Estimated by a model fitted to DFT

- polar orthorhombic HfO2, Be_Hf with a neighbouring V_Hf in charge state -6: ML-estimated r2SCAN migration barrier 1.89 eV